Machine-learning estimates, not calculations

1. baddeleyite-type hafnia, Ta–Fe defect pair (Ta<sub>Hf</sub>–Fe<sub>Hf</sub>): estimated hybrid DFT (HSE06) (remark: shallow levels aren't counted) trap level E<sub>t</sub> − E<sub>v</sub> (1+/0) 0.9 eV